| Formula | Theory | Interface energy per unit area [J/m²] |
|---|---|---|
| TiIr on O-terminated diamond(111) | ML-DFT (r2SCAN) | -6.03 |
| α-FeSi2 on GaSb(001) | ML-DFT (r2SCAN) | 1.73 |
| RhSb on InGaP2(001) | ML-DFT (r2SCAN) | 0.73 |
| Ti5Te4 on SiGe(110) | ML-DFT (r2SCAN) | 0.65 |
| Zr2Co on silicon(111), with La segregation | ML-DFT (r2SCAN) | -0.72 |
| Re2P on InAlAs2(110) | ML-DFT (r2SCAN) | 1.48 |
| Sc3In on SiGe(001) | ML-DFT (r2SCAN) | -1.10 |
| Gd3Si5 on In2AsP(110) | ML-DFT (r2SCAN) | -0.13 |